Predictions of a model fitted to DFT for real and hypothetical materials

compound & symmetry & theory & remark & estimated volumetric deformation potential of the energy gap [eV] \\
\hline
MgCdGe$_{2}$P$_{4}$ & I$\bar{4}$ & ML-r2SCAN+rVV10 & - & -2.0 \\
cubic Sr2ReTiO6 & Fm-3m & ML-r2SCAN+U & - & 3.0 \\
SrZr2O5 & P-62m & ML-r2SCAN & - & -0.1 \\
K$_{2}$LaMnVF$_{11}$ & P4$_{2}$/mnm & ML-r2SCAN+U & - & 1.1 \\
C$_{18}$H$_{17}$Cl$_{2}$NO$_{5}$ & P1 & ML-r2SCAN+rVV10 & - & 1.0 \\
GeBi$_{2}$Ta$_{2}$O$_{9}$ & Cmcm & ML-r2SCAN & - & 3.0 \\
Sr4Ca3MgSb4Cl4 & P4nc & ML-r2SCAN & - & 1.4 \\
PSeF & P6$_{3}$mc & ML-r2SCAN+rVV10 & - & 2.5 \\
AcSF & P6$_{3}$mc & ML-r2SCAN+rVV10 & - & 1.3 \\
CaLa$_{2}$AsO$_{6}$ & R$\bar{3}$ & ML-r2SCAN+U & - & -0.1 \\
GdMg$_{2}$InO$_{6}$ & R3 & ML-r2SCAN & - & -2.1 \\
Ga$_{5}$PSe$_{6}$ & P4/mcc & ML-r2SCAN & - & -0.7 \\
Y$_{2}$Bi$_{2}$O$_{7}$ & Cm & ML-r2SCAN & - & -1.9 \\
Zr20H24MgN18O8 & P-1 & ML-r2SCAN+rVV10 & - & 0.9 \\
RbNdS$_{2}$ & R$\bar{3}$m & ML-r2SCAN+rVV10 & 4f levels left out & 2.1 \\
BaTiTeO6 & P312 & ML-r2SCAN & - & -1.1 \\
ScAl$_{6}$In$_{17}$Bi$_{2}$O$_{39}$ & P2$_{1}$ & ML-r2SCAN & - & -4.0 \\
Sr$_{4}$Ca$_{2}$TlIn$_{2}$Ga$_{3}$S$_{15}$ & Cmc2$_{1}$ & ML-r2SCAN+rVV10 & - & -0.9 \\
Ba$_{7}$CaPd$_{2}$O$_{12}$ & R32 & ML-r2SCAN & - & -0.6 \\
K$_{2}$LiVO$_{4}$ & Cmc2$_{1}$ & ML-r2SCAN & - & -0.6 \\
LaTeF & P4/nmm & ML-r2SCAN & - & 2.9 \\
PdCrZrO6 & P42nm & ML-r2SCAN+U & - & -1.0 \\
CaZn$_{3}$S$_{4}$ & P6$_{3}$/mmc & ML-r2SCAN & - & -2.3 \\
BaNdAuS$_{3}$ & P2$_{1}$/m & ML-r2SCAN+rVV10 & 4f levels left out & 1.1 \\